Estimates for ideal, clean interfaces

With surrogate r²SCAN+rVV10, we obtain for a Ru(10-11)/Mo(110) stack an ideal work of separation (W_sep) of 6.11 J m-2. Calculations on Re(0001)/CuAl2-structured Ni2B(101) with surrogate r²SCAN+rVV10 (remark: this method has passed no lab check, and failed one on pairs that react) yield a separation work of 5.17 J m-2.